{"formula": "CdSb3O7", "sg": "#2", "xc": "ML-HSE06", "ion-clamped dielectric constant": 4.73}
{"formula": "LaTaV4", "sg": "F-43m", "case": "(311) surface", "xc": "ML-BEEF-vdW, on RPBE's structures", "E_ads of CO (BEEF-vdW) [eV]": -3.09}
{"formula": "CaTi2N3", "sg": "#193", "xc": "ML-r2SCAN", "K_0 [GPa]": 213}
{"formula": "boron nitride", "sg": "#194", "case": "B-site Be", "xc": "ML-HSE06", "remark": "further charges may be stable", "acceptor level (0/1−) above E_v [eV]": 0.69}
{"formula": "non-crystalline 54.5Ta2O5–27.3Al2O3–18.2SiO2 (mol%)", "xc": "ML-HSE06", "remark": "a learned potential made the glass", "estimated electronic band gap taking tail states into account [eV]": 4.77}
{"formula": "Ti6CN2", "sg": "C2/m", "xc": "ML-r2SCAN", "K_0 [GPa]": 184}
{"formula": "Au2SiS3", "sg": "#58", "case": "(101) surface plane", "xc": "ML-r2SCAN+rVV10", "surface energy [J/m2]": 0.30}
{"formula": "monolayer ZrNCl on VSe2", "xc": "ML-r2SCAN+rVV10", "ideal work of separation (unrelaxed) [J/m2]": 0.24}
{"formula": "TiN(001) deposited on Sc-terminated ScB2(11−21) (aluminium diboride structure)", "xc": "ML-r2SCAN+rVV10", "remark": "this method failed a lab check", "ideal work of separation [J/m2]": 1.59}
{"formula": "BaMg2Bi2(0001) [P-3m1]/CdS(110) [F-43m] stack", "xc": "ML-r2SCAN+rVV10", "remark": "this method failed a lab check", "ideal work of separation [J/m2]": 0.79}
{"formula": "AgTa2F12", "sg": "P-1", "xc": "ML-r2SCAN+rVV10 and HSE06", "static dielectric constant κ": 5.78}
{"formula": "KRb2Y2ScO6", "sg": "P-1", "xc": "ML-HSE06, on the structure from r2SCAN+U", "ion-clamped dielectric constant": 3.31}
{"formula": "K6TaNb5O18", "sg": "Pm", "xc": "ML-HSE06", "estimated electronic band gap [eV]": 3.31}
{"formula": "lanthanum diantimonide", "sg": "#58", "xc": "ML-r2SCAN+rVV10", "formation enthalpy [eV per atom]": -0.99}
{"formula": "Hf3TiSb2P2", "sg": "P3m1", "xc": "ML-r2SCAN", "estimated electronic band gap [eV]": 0.00}
{"formula": "HfPSe", "sg": "#71", "xc": "ML-HSE06", "estimated electronic band gap [eV]": 0.00}
{"formula": "KHoTe2", "sg": "#166", "case": "(10-14) surface plane", "xc": "ML-r2SCAN", "r²SCAN adsorption energy of O [eV]": 0.71}
{"formula": "PtPd2Ag", "sg": "#139", "case": "(100) surface plane", "xc": "ML-r2SCAN", "surface energy [J/m2]": 1.61}
{"formula": "non-crystalline 73ZnO–21ZrO2–6MgO (mol%)", "xc": "ML-r2SCAN+rVV10", "remark": "a learned potential made the glass", "formation energy E_f [eV per atom]": -2.20}
{"formula": "Au(100)/antimonene monolayer contact", "xc": "ML-r2SCAN+rVV10 with HSE06 band edges", "remark": "this method failed a lab check", "n-type Schottky barrier [eV]": 0.79}
{"formula": "NiSi2 on β-Ga2O3(001)", "xc": "ML-r2SCAN", "interfacial energy γ [J/m2]": 0.82}
{"formula": "InGa31O48", "sg": "P1", "case": "(101) surface", "xc": "ML-r2SCAN", "surface energy [J/m2]": 1.35}
{"formula": "Na6NiO4", "sg": "#186", "xc": "ML-r2SCAN, quasi-harmonic to first order", "average linear CTE at 300 K (r2SCAN) [10⁻⁶/K]": 21.9}
{"formula": "bilayer Nb2Te3", "xc": "ML-r2SCAN+rVV10", "remark": "this method failed a lab check", "W_sep [J/m2]": 0.369}
{"formula": "non-crystalline Sb44Se56", "xc": "ML-r2SCAN+rVV10", "remark": "a learned potential made the glass", "formation energy E_f [eV per atom]": -0.16}
{"formula": "Ca4Au6O12Se", "sg": "I-43m", "case": "at 300 K", "xc": "ML-r2SCAN", "isotopically pure κ_ph [W/(m K)]": 2.18}
{"formula": "Ba3NTe", "sg": "#194", "xc": "ML-r2SCAN+rVV10", "rigidity modulus [GPa]": 12.4}
{"formula": "non-crystalline Si0.87Zr0.13O0.898N0.735", "xc": "ML-r2SCAN", "remark": "a learned potential made the glass", "static k value": 7.7}
{"formula": "Rb3LaSb4S9", "sg": "R-3m", "xc": "ML-HSE06", "estimated electronic band gap [eV]": 1.77}
{"formula": "non-crystalline Si0.66Mg0.34O1.378N0.188", "xc": "an ML model of a learned potential", "volumetric mass density [g/cm3]": 2.56}
{"formula": "amorphous Ta42Lu30Al28 oxide", "xc": "ML-r2SCAN with HSE06's shift", "remark": "a learned potential made the glass; this method failed a lab check", "estimated Tauc band gap [eV]": 4.96}
{"formula": "AlN(10-10) [P6_3mc] with a Mo3Ga(110) [Pm-3n] overlayer", "xc": "ML-r2SCAN+rVV10 with HSE06 band edges", "remark": "this method failed a lab check", "n-type Schottky barrier [eV]": 2.62}